Predictions of a model fitted to DFT.

ML-DFT (r2SCAN) run on tetragonal MgNi4Cd2Sn (space group P4/mmm) finished: color coordinate L* = 73
ML-DFT (r2SCAN) run on monoclinic SrS4O13 (space group C2/c) finished: conduction-band polaron binding energy = 189 meV
ML-DFT (r2SCAN) run on tetragonal YLaMg2Ni (space group P4/mmm) finished: reflectivity (450 nm) = 52 %
ML-DFT (r2SCAN) run on triclinic Ta12NbRu6S33O8 (space group P1) finished: spin polarization of the density of states at the Fermi level = -41 %
ML-DFT (r2SCAN) run on Y2IrAg3Sn4 (space group P-4m2) finished: lowest plasmon excitation energy = 13 eV
ML-r²SCAN+rVV10 shifted to the HSE06 gap run on monoclinic C6Na4INO (space group P2_1/c) finished: direct absorption edge (α = 10 μm⁻¹) = 4.3 eV
ML-DFT (r2SCAN) run on orthorhombic Sc3MnN (space group Imma) finished: Im ε_inter at ħω = 1.25 eV = 19
ML-DFT (r2SCAN) run on YAg3Fe4O12 (space group Im-3) finished: magnetic energy difference ΔE = E_other − EFM (lowest-energy other order) = -205 meV per magnetic atom
ML-hybrid DFT (HSE06) run on monoclinic Ca2NiMoO6 (space group P2_1) finished: electronic zero-frequency reflectivity R(0) = 0.14
ML-DFT (r2SCAN) run on monoclinic tantalum oxyphosphate (space group C2/c) finished: largest phonon frequency in the Brillouin zone = 1255 cm-1
ML-DFT (r2SCAN) run on La4In6Ni2Au (space group Pm-3m) finished: longitudinal acoustic velocity = 3.8 km/s
ML-r²SCAN+rVV10 and r²SCAN run on trigonal PdMo2Se6 (space group P3m1) finished: total infrared absorption intensity = 479 km/mol
ML-r²SCAN+rVV10 run on orthorhombic Cs2K4RbB12Br17 (space group Amm2) finished: hole effective mass along [001] = 5 mₑ
ML-r²SCAN+rVV10 shifted to the HSE06 gap run on C35H33NO4S (space group P1) finished: ideal solar conversion efficiency of a 0.5 micron thick PV cell without phonon-assisted absorption = 0 %
ML-DFT (r2SCAN) run on tetragonal TaNiIrY (space group I-4m2) finished: reflectivity (450 nm) = 47 %
ML-r²SCAN+rVV10 run on Fe2B(001) on top of Ga2AsP(100) [zincblende (110)] finished: shortest interfacial contact distance = 2.1 Å
ML-r²SCAN+rVV10 run on orthorhombic CsCa6Zn4As7 (space group P2_12_12_1) finished: predicted slope of the minimum direct gap vs. ln(V/V0) = -0.9 eV
ML-DFT (r2SCAN) run on C14H42CdP4O16 (space group C2) finished: band gap Eg neglecting spin-orbit coupling (r2SCAN) = 5.5 eV
ML-DFT (r2SCAN) run on Rb2ReO5(OH) (space group P1) finished: energy separation to the next valence band of the same spin = 0.07 eV
ML-r²SCAN+rVV10 with HSE06 band edges run on monoclinic arsenic selenide (space group C2/m), C substituting for As (remark: further charges may be stable) finished: (0/−1) acceptor level below the conduction band = 0.7 eV
ML-DFT (r2SCAN) run on Sr3Zn2 (space group Immm) finished: bulk modulus B = 21 GPa
ML-DFT (r2SCAN) run on cubic Cs3SbO3 (space group P2_13) finished: maximum e31,f = 0.06 C m⁻²
ML-DFT (r2SCAN) run on rhombohedral NaZr8TaC8Bi2 (space group R-3m) finished: ρλ product along the least favorable axis = 110 ×10⁻¹⁶ Ω m²
ML-r²SCAN+rVV10 run on CaF2(111) on top of InGaAs2(112) [zincblende (110)] finished: interface dipole potential step ΔV = -0.9 eV